Compound & Symmetry & Case & Theory & Surface energy [J/m2] \\
\hline
hexagonal Ta$_3$P (11-21) & P6$_3$22 & - & ML-r²SCAN & 2.42 \\
orthorhombic HgBaS$_2$ (001) & Pca2$_1$ & - & ML-r²SCAN & 0.40 \\
orthorhombic InRhBa$_2$ (001) & Amm2 & - & ML-r²SCAN & 0.29 \\
rhombohedral Al$_4$Cu$_9$Sr (10-14) & R3c & - & ML-r²SCAN & 1.45 \\
tetragonal Ti$_3$SiTeSe$_{16}$ (101) & I4/mmm & - & ML-r2SCAN+rVV10 & 0.22 \\
Y2Pd2Au & P4/mbm & (201) surface & ML-r²SCAN & 1.11 \\
triclinic Sn$_3$Ni$_5$O$_{11}$ (101) & P-1 & - & ML-r²SCAN & 1.25 \\
triclinic In$_5$Lu$_3$ (-213) & P-1 & - & ML-r²SCAN & 0.91 \\
monoclinic barium disulfate (12-1) & P2$_1$/c & - & ML-r²SCAN & 0.27 \\
rhombohedral FeKTe$_2$ (10-14) & R-3m & - & ML-r²SCAN & 0.17 \\
Na2PbO2 & C2/c & (11-1) surface & ML-r²SCAN & 0.34 \\
orthorhombic CaSc$_7$V$_7$O$_{32}$Os (011) & Fmm2 & - & ML-r²SCAN & 0.77 \\